Sr2PtNiAl4 [Amm2] by ML-DFT (r2SCAN) → cohesive energy (E_coh) 4.2 eV/atom
SrLa3Al12Ir2Pt4 [R3m] by ML-DFT (r2SCAN) → cohesive energy (E_coh) 5.2 eV/atom
LaRhMnIn2 [P2/m] by ML-DFT (r2SCAN) → cohesive energy (E_coh) 4.0 eV/atom
LiBa₂InTe₃ [Fdd2] by ML-DFT (r2SCAN) → cohesive energy (E_coh) 3.6 eV/atom
ordered Sr₀.₅Ba₀.₅IrTe [P4̄m2] by ML-DFT (r2SCAN) → cohesive energy (E_coh) 4.5 eV/atom
NbTeMo4O13 [Pc] by ML-r2SCAN+rVV10 → cohesive energy (E_coh) 5.8 eV/atom
ZrPtGa₅ [P4/mmm] by ML-DFT (r2SCAN) → cohesive energy (E_coh) 4.1 eV/atom
Ca₈Pd₂N [C2/m] by ML-r2SCAN+rVV10 → cohesive energy (E_coh) 3.3 eV/atom
Ta2NiPt9 [P4/mmm] by ML-DFT (r2SCAN) → cohesive energy (E_coh) 6.5 eV/atom
SrCa₂Nb₆N₁₂ [C2/m] by ML-DFT (r2SCAN) → cohesive energy (E_coh) 6.1 eV/atom
Ca3SnTe4 [R-3m] by ML-DFT (r2SCAN) → cohesive energy (E_coh) 3.8 eV/atom
Ga₄TaRh₅ [P4/mmm] by ML-DFT (r2SCAN) → cohesive energy (E_coh) 5.3 eV/atom
S₁₂H₁₄AgF₆N₆P [C2/c] by ML-r2SCAN+rVV10 → cohesive energy (E_coh) 3.5 eV/atom
Ba2CeCd2Sb4 [Pnnm] by ML-r2SCAN+rVV10 → cohesive energy (E_coh) 3.5 eV/atom
Cu₄AtHI₂ [P1̄] by ML-DFT (r2SCAN) → cohesive energy (E_coh) 2.8 eV/atom
ordered Ge₀.₅Si₀.₅As₀.₅P₀.₅ [P3m1] by ML-r2SCAN+rVV10 → cohesive energy (E_coh) 4.0 eV/atom